## GdPt2CS (Cmcm)
ML-r²SCAN results
normalized volume derivative of the magnetic moment, (V/M)(dM/dV): 0.01

## Sn12CaY10 (I-43m)
ML-r²SCAN results
cohesive energy E_c including the spin-orbit interaction: 4.26 eV/atom

## ZrTl2O3 (P21/m)
ML-r2SCAN+rVV10 results
estimated direct gap E_g,dir with spin-orbit coupling included: 1.97 eV

## Zn7O6Te (P63)
ML-r²SCAN results
crystallographic density D_x: 5.94 g/cc

## KBa4Be4V2O18B4IBr2 (P42nm)
ML-GGA-PBEsol results
Young's modulus (Y): 73 GPa

## amorphous In0.4Sn0.24P0.23Zn0.13O1.785
ML-r2SCAN+rVV10 results
remark: a learned potential made the glass
avg. bond length: 2.007 Å

## La10O24S3 (C2)
ML-r²SCAN results
electron polaron mass: 2.56 m0

## Sr3Au2In3 (Cmcm)
ML-r²SCAN results
universal anisotropy index (5G_V/G_R + K_V/K_R − 6): 0.72

## YPO3 (C2/c)
ML-r²SCAN results
mean acoustic wave velocity: 3.74 km s⁻¹

## CuIrMg (Cmcm)
ML-r²SCAN results
optical reflectivity R at 450 nm: 52.2 %

## Ga2HgS4 (I-4)
ML-r²SCAN results
maximum k_t²: 1.60 %

## Cu4ScCa2Ge3 (P-4m2)
ML-r²SCAN results
ε″ (interband, 2 eV): 15.1

## ReSeS (F-43m)
ML-r2SCAN+SOC results
magnitude of the conduction-band spin splitting: 0.3 meV

## Pd3Ti2 (Fdd2)
ML-r²SCAN results
Fermi velocity v_F (rms): 2.09 ×10⁵ m/s

## ScCsP4O12 (P21/c)
ML-r2SCAN shifted to the HSE06 gap results
estimated absorption threshold measured from the band-gap energy: 0.088 eV

## HfBaSeS2 (Pnma)
ML-r2SCAN+rVV10 shifted to the HSE06 gap results
birefringence Δn at 589 nm: 0.167